Learned estimates of DFT results for possibly hypothetical materials.

Crystal; Symmetry; Theory; Result
tetragonal La9Ag3Sn4Ru4; P4/mmm, No. 123; ML-DFT-r2SCAN; plasma frequency 2.40 eV
LaMgCdGe6; P6/mmm; ML-DFT-r2SCAN; plasma frequency 5.01 eV
tetragonal TaYMo6; P4/mmm, No. 123; ML-DFT-r2SCAN; plasma frequency 5.99 eV
rhombohedral ScGa2Te4; R-3m, No. 166; ML-r2SCAN+rVV10; plasma frequency 2.24 eV
Y2Cr4Si4Sn3; Pmm2; ML-DFT-r2SCAN; plasma frequency 2.11 eV
orthorhombic Bi2CrTeO8; Cmmm, No. 65; ML-r2SCAN+U; plasma frequency 1.31 eV
monoclinic Nb3Pb2Se2S5; P2/c, No. 13; ML-r2SCAN+rVV10; plasma frequency 2.11 eV
tetragonal Hf4SnP; P4/mcc, No. 124; ML-DFT-r2SCAN; plasma frequency 3.30 eV
monoclinic Sc2HfN3; C2/m, No. 12; ML-DFT-r2SCAN; plasma frequency 5.68 eV
cubic Ti3Pt; Pm-3m, No. 221; ML-DFT-r2SCAN; plasma frequency 3.57 eV
cubic Pt6ZnIn; Fm-3m, No. 225; ML-r2SCAN, from the Fermi surface; mean plasma energy ħω_p 5.43 eV
orthorhombic IrPt2Cu; Cmmm, No. 65; ML-DFT-r2SCAN; plasma frequency 7.14 eV
orthorhombic MoCuP; Pnma, No. 62; ML-DFT-r2SCAN; plasma frequency 2.78 eV
hexagonal TmNi4B; P6/mmm, No. 191; ML-DFT-r2SCAN; plasma frequency 3.70 eV
tetragonal Sr2AuIn7; P4mm, No. 99; ML-DFT-r2SCAN; plasma frequency 4.30 eV
monoclinic Sc30C5Br6N9O10; P2_1/m, No. 11; ML-r2SCAN+U; plasma frequency 2.18 eV
rhombohedral PaB2C; R-3m, No. 166; ML-DFT-r2SCAN; plasma frequency 3.12 eV
monoclinic Mg6AgZn3; P2_1/m, No. 11; ML-DFT-r2SCAN; plasma frequency 5.90 eV
cubic LuZr26O54; Fm-3m, No. 225; ML-DFT-r2SCAN; plasma frequency 0.87 eV
HfTi4Bi; C2/m; ML-r2SCAN+rVV10; plasma frequency 2.09 eV
orthorhombic Nb5Ru4B; Cmcm, No. 63; ML-DFT-r2SCAN; plasma frequency 3.11 eV
orthorhombic Fe2CoPd5; Pbam, No. 55; ML-DFT-r2SCAN; plasma frequency 5.28 eV
orthorhombic ZrVW; Imma, No. 74; ML-DFT-r2SCAN; plasma frequency 4.00 eV
orthorhombic V6Cr5C; Immm, No. 71; ML-DFT-r2SCAN; plasma frequency 4.23 eV